Machine-learning estimates, not calculations

crystal & case & theory & binding energy (positive if they attract) (C_O(+4) + Sn_Hf(0) → C_O–Sn_Hf(+4)) [eV] \\
\hline
ferroelectric orthorhombic hafnium dioxide & C-Sn pair (C_O–Sn_Hf) & surrogate HSE06 hybrid DFT & 1.02 \\